Estimated by a model fitted to DFT

Task: estimate the ML-predicted r²SCAN+rVV10 result for a film of K(110) on CoSi(110) (remark: this method has passed no lab check, and failed one on pairs that react).
Answer: work of separation 1.3 J m⁻²

Q: What does ML-predicted r²SCAN+rVV10 give for Fe(111) on top of Co2Si(001)?
A: The work of separation is 4.92 J m⁻².

Task: estimate the ML-predicted r²SCAN+rVV10 result for Sn(101) on top of Mg(10-10).
Answer: work of separation 1.32 J m⁻²

Q: What does ML-predicted r²SCAN+rVV10 give for F-43m GaN(100) on R3m GeTe(11-20)?
A: The work of separation is 2.09 J m⁻².

Q: What does ML-predicted r²SCAN+rVV10 give for Pm-3n V3Si(100) on I-42d SiO2(100) (remark: this method failed a lab check: work of separation)?
A: The work of separation is 2.43 J m⁻².

Q: What does ML-predicted r²SCAN+rVV10 give for RuAl(110) on top of IrAs3(100) (remark: this method failed a lab check: work of separation)?
A: The work of separation is 2.43 J m⁻².

Task: estimate the ML-predicted r²SCAN+rVV10 result for CoSn2(100) on top of ZnCl2(100) (remark: this method failed a lab check: work of separation).
Answer: work of separation 0.52 J m⁻²

Task: estimate the ML-predicted r²SCAN+rVV10 result for CaMg2Bi2(0001) on top of NaBiO3(0001).
Answer: work of separation 1.77 J m⁻²

Task: estimate the ML-predicted r²SCAN+rVV10 result for cubic SrZrO3(110) on top of BaPdS2(110).
Answer: work of separation 0.81 J m⁻²

Task: estimate the ML-predicted r²SCAN+rVV10 result for a film of CoAl(110) on zinc blende-type SiC(110) (remark: this method failed its lab check).
Answer: work of separation 3.05 J m⁻²

Task: estimate the ML-predicted r²SCAN+rVV10 result for Ge2ON2(110) on top of Ca2SiO4(010).
Answer: work of separation 2.28 J m⁻²

Q: What does ML-predicted r²SCAN+rVV10 give for Nb2GaC(0001) on top of cubic CdS(111)A (remark: this method failed a lab check: work of separation)?
A: The work of separation is 3 J m⁻².

Q: What does ML-predicted r²SCAN+rVV10 give for Ti2InN(0001) on top of Cu3Ge(001)?
A: The work of separation is 4.01 J m⁻².

Task: estimate the ML-predicted r²SCAN+rVV10 result for TaTe2(20-1) on top of PdF4(010) (remark: this method failed a lab check: work of separation).
Answer: work of separation 1.06 J m⁻²

Q: What does ML-predicted r²SCAN+rVV10 give for Mo5Si3(110) on top of Nb3Se4(10-10)?
A: The work of separation is 1.92 J m⁻².

Q: What does ML-predicted r²SCAN+rVV10 give for Fm-3m DyH2(110) on P6/mmm BaAg5(11-21)?
A: The work of separation is 1.46 J m⁻².